Approximate values from a learned model for known or invented materials (not first-principles results).

bismuth oxide BiO₂ (space group C2/m), (0 1 0) slab, from the bulk band edges by ML-DFT-HSE06 → ionization potential 6.07 eV